Machine-learning estimates, not calculations

{"compound": "wurtzite GaN", "system": "As atom occupying a Ga site paired with Nb on the Ga site", "method": "ML-HSE06", "remark": "shallow levels aren't counted", "ε(+3/+2) above the valence band maximum [eV]": 1.46}
{"compound": "β-Ga2O3", "system": "Cl on the O sublattice in the first coordination shell of substitutional Se on the O site", "method": "ML-predicted HSE06", "remark": "shallow levels aren't counted", "energy of the +5/+3 transition above the valence band top [eV]": 0.47}
{"compound": "monoclinic HfO2", "system": "Be substituting for Hf paired with an extra, interstitial Ni atom", "method": "ML-estimated HSE06", "remark": "shallow levels aren't counted", "ε(+2/+1) referenced to the valence band edge [eV]": 0.74}
{"compound": "4H-SiC", "space_group": "P63mc", "system": "Sb atom occupying a Si site paired with a vacant Si site", "method": "surrogate HSE06", "remark": "shallow levels aren't counted", "-1/-2 level relative to the VBM [eV]": 2.31}